a-Co₅₈Nb₃₆Si₆ was studied in ML-DFT (r2SCAN) (remark: a learned potential made the glass), where its formation energy per atom equals -0.01 eV atom⁻¹.
Within ML-r2SCAN+U, the barium titanium zirconium oxide Ba₃Ti₂ZrO₉ [#12] is found to have a mh of 2.32 mₑ.